Estimated by a model fitted to DFT

Compound & Space group & System & Functional & Remark & Result \\
\hline
monoclinic HfO2 & - & nearest-neighbor pair of an O_i interstitial and Ba on the Hf site & surrogate HSE06 & - & association energy for Ba_Hf(-2) + O_i(0) → Ba_Hf–O_i(-2) 0.97 eV \\
c-Si & - & Cr atom at an interstitial site paired with a Mn atom at an interstitial site & ML-estimated HSE06 & - & energy gain upon Cr_i(+1) + Mn_i(0) → Cr_i–Mn_i(+1) 0.94 eV \\
β-Si3N4 & - & Zn occupying one Si site next to Te substituting for N & surrogate HSE06 & - & charge-conserving binding energy for Te_N(+1) + Zn_Si(-1) → Te_N–Zn_Si(0) 2.39 eV \\
zinc-blende GaAs & - & indium atom occupying a gallium site paired with potassium on the gallium site & ML-estimated HSE06 & - & binding energy, neutral complex from neutral partners 0.08 eV \\
zinc-blende ZnS & F-43m & one Re atom in place of a host Zn atom and Y on the Zn sublattice on neighbouring sites & ML-estimated HSE06 & - & E_B (neutral) 0.96 eV \\
α-Al2O3 & - & O_i defect paired with substitutional Sn on the Al site at nearest-neighbour distance & ML-estimated HSE06 & shallow levels aren't counted & thermodynamic charge transition level (-1/-3) from the valence band 6.43 eV \\
diamond (C) & - & substitutional Sn on the C sublattice beside Au at a C site & surrogate HSE06 & - & binding energy with pair and constituents neutral 2.8 eV \\
alpha-quartz SiO2 & P3221 & missing O atom next to a Li interstitial & ML-predicted HSE06 & shallow levels aren't counted & 0/-1 level, VBM-referenced 6.63 eV \\
wurtzite AlN & - & O_N-Zr_Al pair & ML-HSE06 & - & neutral binding energy 1.43 eV \\
monoclinic ZrO2 & P21/c & nearest-neighbour configuration of C substituting for Zr and N on the O sublattice & estimated HSE06 & - & equilibrium binding energy at the conduction band's bottom -0.42 eV \\
cubic Y2O3 & Ia-3 & Zn on Y's site next to interstitial C & ML-estimated HSE06 & shallow levels aren't counted & -1/-2 level below the conduction band minimum 1.45 eV \\
wurtzite GaN & P63mc & substitutional Sr on the Ga site and Mo occupying one Ga site on neighbouring sites & ML-predicted HSE06 & - & fixed-charge binding energy for Mo_Ga(0) + Sr_Ga(-1) → Mo_Ga–Sr_Ga(-1) 0.2 eV \\